Approximate values from a learned model for known or invented materials:

Calculations on SnCu2Ca3Te2Se4 [P4/nmm, tetragonal] with ML-r²SCAN+rVV10 yield an elastic tensor component C13 of 31 GPa.

With ML-DFT (r2SCAN), we obtain for Al4MgCa5 [P4/mmm, tetragonal] an elastic tensor component C13 of 29 GPa.

Calculations on Y3TiN [Cm, monoclinic] with ML-DFT (r2SCAN) yield an elastic tensor component C13 of 37 GPa.

Calculations on GaNiCoMn [P4/nmm, tetragonal] with ML-DFT (r2SCAN) yield an elastic tensor component C13 of 145 GPa.

With ML-DFT (r2SCAN), we obtain for Ir3Mn3ScP4 [P-6m2, hexagonal] an elastic tensor component C13 of 108 GPa.

Calculations on Ti2Zr [P6/mmm, hexagonal] with ML-DFT (r2SCAN) yield an elastic tensor component C13 of 58 GPa.

With ML-DFT (r2SCAN), we obtain for Ba3Fe4Ge2 [P-62m] an elastic tensor component C13 of 24 GPa.

Calculations on ZnLiKSe2 [I-4m2, tetragonal] with ML-DFT (r2SCAN) yield an elastic tensor component C13 of 18 GPa.

With ML-r²SCAN+rVV10, we obtain for ordered Si0.4Ge0.6HClO [C2, monoclinic] an elastic tensor component C13 of 6 GPa.

Calculations on BeHgO2 [P-4m2, tetragonal] with ML-DFT (r2SCAN) yield an elastic tensor component C13 of 114 GPa.

With ML-DFT (r2SCAN), we obtain for Sc4Au3RhSr2 [P-4m2, tetragonal] an elastic tensor component C13 of 58 GPa.

With ML-DFT (r2SCAN), we obtain for Be8OsV3 [P3m1, trigonal] an elastic tensor component C13 of 80 GPa.

With ML-DFT (r2SCAN), we obtain for Ba2Sn9Te3Au8 [P-6m2, hexagonal] an elastic tensor component C13 of 47 GPa.

Calculations on Rh3Cu3S8 [R-3m, rhombohedral] with ML-DFT (r2SCAN) yield an elastic tensor component C13 of 84 GPa.

Calculations on AlGaInMnO6 [P31m, trigonal] with ML-DFT (r2SCAN) yield an elastic tensor component C13 of 126 GPa.

Calculations on Pt4Ir7 [P4/mmm, tetragonal] with ML-DFT (r2SCAN) yield an elastic tensor component C13 of 230 GPa.

Calculations on Au14Pd7IrPm3 [P-3m1, trigonal] with ML-DFT (r2SCAN) yield an elastic tensor component C13 of 113 GPa.

Calculations on BaCuS2 [P4/nmm] with ML-DFT (r2SCAN) yield an elastic tensor component C13 of 37 GPa.

Calculations on RhZn3Zr2 [R-3m, rhombohedral] with ML-DFT (r2SCAN) yield an elastic tensor component C13 of 98 GPa.

With ML-DFT (r2SCAN), we obtain for Os4YLaSi4 [P4/mmm, tetragonal] an elastic tensor component C13 of 95 GPa.

Calculations on K2NiBe2F8 [R-3m] with ML-DFT (r2SCAN) yield an elastic tensor component C13 of 28 GPa.

With ML-DFT (r2SCAN), we obtain for ZrHfAs [P-62m, hexagonal] an elastic tensor component C13 of 101 GPa.

With ML-DFT (r2SCAN), we obtain for In6Ca2BaO12 [P-6, hexagonal] an elastic tensor component C13 of 93 GPa.

Calculations on Sr3O2Si4 [C2/m, monoclinic] with ML-DFT (r2SCAN) yield an elastic tensor component C13 of 36 GPa.